Estimates, from a fitted model

Columns: ML-estimated ΔH_f [eV/atom]; ML-estimated melting point [kelvin]; ML-estimated highest phonon frequency [cm⁻¹]; ML-estimated polycrystalline Young's modulus [GPa]
Cs2SnRuBr3Cl4 | -1.36 650 340 16.3
AlGeMo | -0.31 1700 390 253
MnPt8 | -0.17 1900 200 211
Ca3S4 | -2.02 1500 390 74
ScOCl | -3.34 1800 600 71
FeS7 | -0.18 540 530 27.9
Pd4P3S | -0.49 1200 460 106
Cl2O5 | -0.03 240 1200 18.0
KNa2YTe3 | -1.33 1100 200 30.6
Bi2Se2O [P2_1/c] | -0.65 990 400 65
NdTeI | -1.66 1400 160 34.5
Si2Au3C3O10 | -1.48 740 1700 32.4
Be2Fe2O5 | -2.26 1700 910 241
Cs4Sn23 | -0.19 630 150 36.7
Sr3Lu2O5Cl1.9Br0.1 | -3.41 2000 620 106
Ag2S5 | -0.04 660 500 30.2